formula, space group, system, theory, remark, result
amorphous SiO2/HfO2 with an oxide layer of 75% Sc and 25% Bi, -, -, ML-DFT-r2SCAN, a learned potential made the glass; this method failed a lab check; the HfO2 is largely crystalline, Vt shift -0.307 V
"Ca3Au on Si(001), with segregated As", -, -, ML-DFT-r2SCAN, -, interface energy per unit area -0.50 J m-2
a-Si0.5Sn0.5O1.71N0.19 gate dielectric on 4H-SiC, -, -, ML-r2SCAN with hybrid band edges, a learned potential made the glass; this method failed a lab check, conduction band offset ΔEc (positive if lower in 4H-SiC) -0.35 eV
LiTb2Ir2, Immm, -, ML-r2SCAN+rVV10, 4f levels left out, predicted energy gap 0.00 eV
film of Pd(001) on N-terminated Ta2N(−12−11) (ε-Fe2N structure), -, -, ML-r2SCAN+rVV10, this method failed a lab check, work of separation (WoS) 4.04 J m-2
"lanthanum zirconium lead oxide glass (Zr/(La+Zr+Pb) = 0.28, Pb/(La+Zr+Pb) = 0.1)", -, -, ML-r2SCAN+rVV10, a learned potential made the glass, density 6.28 g cm⁻³
interface of CdSeTe (Te fraction 0.9375) with MgSeTe (Te fraction 0.6875) grown on CdTe(110), -, -, ML-HSE06 + SOC, this method failed a lab check, conduction band offset ΔEc (positive if lower in CdSe0.0625Te0.9375) 0.66 eV
Ba2SrTi3V6O24, "Cm, no. 8", -, ML-DFT-r2SCAN, -, high-frequency dielectric constant 4.40
Mg2Si2AsP3, C2, Pm on Mg's site, ML-r2SCAN with HSE06 band edges, further charges may be stable; 4f levels left out, trap level Et − Ev (1+/0) 1.84 eV
amorphous Sb43Al39Sr18 oxynitride with 37% N, -, -, ML-DFT-HSE06, a learned potential made the glass, predicted bandgap with tail states 3.04 eV
Zr4RhZn3, "P4/mmm, no. 123", -, ML-DFT-r2SCAN, -, predicted energy gap 0.00 eV
"Ga–Ge–Sb–Te glass (6 at.% Ga, 37 at.% Ge, 8 at.% Sb and 49 at.% Te)", -, -, an ML model of a learned potential, -, density 5.48 g cm⁻³